1. Co4InS8 (space group C2/m, No. 12): ML-r²SCAN plasma frequency 1.30 eV
2. interface between ScH2 and Ge(110): ML-r2SCAN with HSE06 band edges (remark: this method failed a lab check) electron barrier 0.51 eV
3. monolayer SnSe2 on Bi(0001): ML-r2SCAN+rVV10 unrelaxed work of separation 0.37 J/m²
4. InGa31O48 (space group R3, No. 146), O vacancy defect: ML-HSE06 (remark: further charges may be stable) transition level above valence band (+1/0) 3.29 eV
5. CoAl(110) on TiSi(110) (FeB structure): ML-r2SCAN+rVV10 (remark: this method failed a lab check) work of separation 3.13 J/m²
6. K4YFeSi2O9 (space group P63/mmc, No. 194), evaluated at temperature T = 300 K: ML-r²SCAN isotopically pure lattice thermal conductivity 1.93 W/(m K)
7. Ir3Ni–SiO2 interface: ML-r²SCAN (remark: a learned potential made the glass) unrelaxed work of separation 0.64 J/m²
8. Au3ZrTe4 (space group P-43m, No. 215): ML-r2SCAN+rVV10 shear modulus 13.5 GPa
9. LiGaSe2 (space group Pmc21, No. 26): ML-r²SCAN static dielectric constant 8.1
10. Sr2Sb2O2S3 (space group C2/m, No. 12): ML-r2SCAN and r2SCAN+rVV10 electronic permittivity 7.93
11. CaIn2Se4 (space group I-4): an ML model of an optimally tuned hybrid with spin-orbit coupling estimated band gap 3.18 eV
12. junction between β-AlGaO3 and β-Al0.5In0.25Ga1.25O3 (substrate: β-Al1.25Ga0.75O3(010)): an ML model of a dielectric-dependent hybrid+SOC (remark: this method failed a lab check) electron barrier from the first layer into the second -0.99 eV
13. Ta2O5 (space group C2/c), interstitial Ta, in the growth that favours it most: ML-r2SCAN with HSE06 band edges (remark: further charges may be stable) formation energy with Fermi level in mid gap -2.72 eV
14. MoPd–Al2O3 interface, interfacial oxygen 4.5 nm⁻²: ML-r²SCAN (remark: a learned potential made the glass) unrelaxed work of separation 1.96 J/m²
15. Al2Cu2SiO7(100) surface (space group Aea2, No. 41): ML-r2SCAN+U+rVV10 ionization energy 7.03 eV
16. Sc2ZrTe2 (space group I4/mmm): ML-r²SCAN phonon-limited resistivity at 300 K 48 μΩ cm